Task: estimate the ML model of the study of adsorption in HSE06 (starting from r²SCAN's structures) result for a (31-2)-oriented intermetallic Pt6ZnAl surface (space group C2/m, #12).
Answer: E_ads(H) from HSE06 -0.67 eV